Estimates, from a fitted model

ML-estimated heat of formation [eV/atom]
CoGe2 = -0.14
Ti4Al = -0.19
Al6O11 = -3.16
Al3Ir = -0.70
CdPt = -0.38
As2F6 = -2.19
TbS2 = -1.97
HfFe = -0.29
Tl4B9S9 = -0.40
LaNb3TeIBr15 = -1.15
ScS2 = -1.80
Li3Mg3Ga2N5 = -0.81
Ti0.3Cr2.7N1.95 = -0.66
ZrCl4O12 = -0.56
Ca2GeSe4 = -1.41
Imma CsAlRuO4 = -2.14